Estimates for ideal, clean interfaces

FeAs$_{2}$(010)/Cu$_{3}$TaSe$_{4}$(110) stack by ML-estimated r²SCAN+rVV10 => ideal work of separation (W$_{sep}$) 0.65 J m⁻²
RuSe$_{2}$(100)/Xe(110) stack by ML-estimated r²SCAN+rVV10 => ideal work of separation (W$_{sep}$) 0.23 J m⁻²
ZrMo$_{2}$(100)/ZnAl$_{2}$Se$_{4}$(001) stack by ML-estimated r²SCAN+rVV10 (remark: this method failed a lab check: work of separation) => ideal work of separation (W$_{sep}$) 2.52 J m⁻²
LaSb(100)/NbGa$_{3}$(112) stack by ML-estimated r²SCAN+rVV10 => ideal work of separation (W$_{sep}$) 1.48 J m⁻²
Pnnm CrB4(001) on Im-3m Ta(100) by ML-estimated r²SCAN+rVV10 => ideal work of separation (W$_{sep}$) 4.76 J m⁻²
Pa(110)/YMg(110) stack by ML-estimated r²SCAN+rVV10 => ideal work of separation (W$_{sep}$) 2.44 J m⁻²
P63/mmc Tc(0001) on Pnma P2O5(100) by ML-estimated r²SCAN+rVV10 (remark: this method failed a lab check: work of separation) => ideal work of separation (W$_{sep}$) 0.45 J m⁻²
MoSi$_{2}$(001)/RbNdSe$_{2}$(0001) stack by ML-estimated r²SCAN+rVV10 (remark: this method failed a lab check: work of separation) => ideal work of separation (W$_{sep}$) 0.27 J m⁻²